Surrogate-model predictions

{"compound": "ZnTe (zinc telluride)", "system": "interstitial Ru (Ru_i) diffusion, charge state 0", "method": "surrogate HSE06", "migration barrier [eV]": 0.92}
{"compound": "rutile titanium dioxide", "space_group": "No. 136", "system": "F–vacancy pair moving on the O sublattice, charge state +3", "method": "ML-estimated r2SCAN", "migration barrier [eV]": 1.02}
{"compound": "monoclinic hafnium oxide", "space_group": "No. 14", "system": "P–vacancy pair moving on the O sublattice, charge state +1", "method": "surrogate r2SCAN", "migration barrier [eV]": 2.55}
{"compound": "AlAs", "space_group": "F-43m", "system": "W migration by the interstitial mechanism, zinc-blende, charge +1", "method": "ML-estimated r2SCAN", "migration barrier [eV]": 1.19}
{"compound": "Rh", "space_group": "Fm-3m", "system": "Ge migration by the vacancy mechanism, fcc, on Rh's site, paired with a vacancy of Rh", "method": "ML-predicted r2SCAN", "migration barrier [eV]": 1.51}
{"compound": "Ge", "space_group": "Fd-3m", "system": "Hf migration by the vacancy mechanism, diamond-cubic, on Ge's site, paired with a vacancy of Ge, charge -2", "method": "ML-predicted HSE06", "migration barrier [eV]": 1.86}
{"compound": "3C-silicon carbide", "space_group": "No. 216", "system": "Re–vacancy pair moving on the C sublattice, charge state -1", "method": "ML-predicted r2SCAN", "migration barrier [eV]": 4.37}
{"compound": "ZrO2", "space_group": "P42/nmc", "system": "Al migration by the interstitial mechanism, tetragonal, charge +1", "method": "ML-estimated r2SCAN", "migration barrier [eV]": 1.74}
{"compound": "La2O3", "space_group": "P-3m1", "system": "Br migration by the interstitial mechanism, hexagonal, charge -1", "method": "ML-r2SCAN", "migration barrier [eV]": 0.84}
{"compound": "SiO2", "space_group": "P3221", "system": "H migration by the interstitial mechanism, α-quartz, charge -1", "method": "ML-r2SCAN", "migration barrier [eV]": 0.73}
{"compound": "tetragonal strontium titanate", "space_group": "No. 140", "system": "interstitial F (F_i) diffusion, charge state +1", "method": "ML-estimated r2SCAN", "migration barrier [eV]": 1.72}
{"compound": "fluorite-type nickel disilicide", "space_group": "No. 225", "system": "interstitial F (F_i) diffusion", "method": "ML-predicted r2SCAN", "migration barrier [eV]": 0.64}
{"compound": "orthorhombic disilicon dinitride oxide", "space_group": "No. 36", "system": "interstitial Al (Al_i) diffusion, charge state -1", "method": "estimated HSE06", "migration barrier [eV]": 1.39}
{"compound": "ZnSe", "space_group": "F-43m", "system": "Mo migration by the vacancy mechanism, zinc-blende, on Zn's site, paired with a vacancy of Zn, charge -1", "method": "estimated r2SCAN", "migration barrier [eV]": 1.7}
{"compound": "cuprite cuprous oxide", "space_group": "No. 224", "system": "interstitial K (K_i) diffusion, charge state +1", "method": "estimated r2SCAN", "migration barrier [eV]": 0.23}
{"compound": "AlN (aluminum nitride)", "system": "interstitial Mn (Mn_i) diffusion, charge state +3", "method": "surrogate r2SCAN", "migration barrier [eV]": 2.04}
{"compound": "rhombohedral yttrium oxyfluoride", "space_group": "No. 166", "system": "Ti–vacancy pair moving on the Y sublattice, charge state -2", "method": "estimated HSE06", "migration barrier [eV]": 3.09}
{"compound": "WC-type tantalum nitride", "space_group": "No. 187", "system": "Be–vacancy pair moving on the Ta sublattice", "method": "ML-estimated r2SCAN", "migration barrier [eV]": 2.99}